Estimates for ideal, clean interfaces

- Pm-3m PrB6(111) on P4/nmm AcOCl(001): ML-estimated r2SCAN+rVV10 (remark: this method failed a lab check: work of separation) work of separation 0.4 J m-2
- I4/mmm ZrH2(112) on P63/mmc Mg(10-10): ML-estimated r2SCAN+rVV10 work of separation 1.7 J m-2
- P63/mcm Y5Si3(10-10) on P-6m2 NbN(10-12): ML-estimated r2SCAN+rVV10 work of separation 3.7 J m-2
- cubic Ge(100) covered by antifluorite Na2O(111): ML-estimated r2SCAN+rVV10 work of separation 0.4 J m-2
- cubic CuCl(100) covered by monoclinic Lu2WO6(100): ML-estimated r2SCAN+rVV10 work of separation 1 J m-2
- Pb(001) on Y-ended YB2(11−21) (aluminium diboride structure): ML-estimated r2SCAN+rVV10 (remark: this method has passed no lab check, and failed one on pairs that react) work of separation 1.5 J m-2
- Fd-3m TiW(110) [bcc (110)] on Cmc21 Ag2GeS3(100): ML-estimated r2SCAN+rVV10 (remark: this method failed a lab check: work of separation) work of separation 2.9 J m-2
- rock-salt MgO(100) covered by L12 VIr3(100): ML-estimated r2SCAN+rVV10 (remark: this method failed a lab check: work of separation) work of separation 1.2 J m-2
- P-3m1 TiS2(0001) on P63/mmc MnTe(10-10): ML-estimated r2SCAN+rVV10 work of separation 0.3 J m-2
- Pm-3m NiAl(110) on R-3m NaErS2(10-14): ML-estimated r2SCAN+rVV10 (remark: this method failed a lab check: work of separation) work of separation 0.9 J m-2
- cubic CdF2(110) covered by tetragonal Zr3Te(100): ML-estimated r2SCAN+rVV10 (remark: this method failed a lab check: work of separation) work of separation 2.5 J m-2
- tetragonal SrS2(001) covered by bcc Cr(110): ML-estimated r2SCAN+rVV10 (remark: this method failed a lab check: work of separation) work of separation 2.9 J m-2